Surrogate-model predictions

4H-SiC, As_Si-Cl_i pair
functional: surrogate HSE06
binding energy for As_Si(+1) + Cl_i(+1) → As_Si–Cl_i(+2): -0.48 eV